CH8CuN2O5P2 (space group C2/c, monoclinic) by ML-r2SCAN+rVV10 -> distance to the next valence band of its spin 0.005 eV